# Properties predicted by machine learning for real and hypothetical materials

We ran ML-r²SCAN on a neutral Ge vacancy in Mg2Fe3Ge4 in Fmmm (Ge-rich) and found that its E_form is 0.9 eV. When LaTbNi in No. 69 is calculated with ML-r²SCAN, the enthalpy of formation is -0.2 eV/atom. We ran ML-HSE on amorphous Si52Al34Y14 oxide (remark: a learned potential made the glass) and found that its predicted band gap including tail states is 5.7 eV. We ran ML-r²SCAN on the TiFe2/GaN(000-1) metal-semiconductor junction and found that its specific interfacial energy is 1.3 J/m².